Surrogate-model predictions

ML-r2SCAN+rVV10 run on NiAl(110) deposited on Al-terminated Ti2AlN(0001) (remark: this method has passed no lab check, and failed one on pairs that react) finished: separation work = 2.98 J/m^2
ML-r2SCAN+rVV10 run on P63/mmc V2AlC(10-10) on Im-3m Cr(110) finished: ideal work of separation (W_sep) = 3.47 J/m^2
ML-r2SCAN+rVV10 run on ZrC(100) covered by LaPd3(100) finished: ideal work of separation (W_sep) = 2.85 J/m^2
ML-r2SCAN+rVV10 run on Cmcm TaB(111) on C2/c Cu6Sn5(001) finished: ideal work of separation (W_sep) = 3 J/m^2
ML-r2SCAN+rVV10 run on P42/mnm RuO2(100) on Cmcm VB(010) finished: ideal work of separation (W_sep) = 5.29 J/m^2
ML-r2SCAN+rVV10 run on monoclinic HfO2(10-1) covered by Cr2AlC(0001) (remark: this method failed a lab check: work of separation) finished: ideal work of separation (W_sep) = 2.01 J/m^2
ML-r2SCAN+rVV10 run on BaS(100) covered by NdSb(100) (remark: this method failed a lab check: work of separation) finished: ideal work of separation (W_sep) = 0.98 J/m^2
ML-r2SCAN+rVV10 run on Pt3Ge2(001) covered by V(110) finished: ideal work of separation (W_sep) = 3.78 J/m^2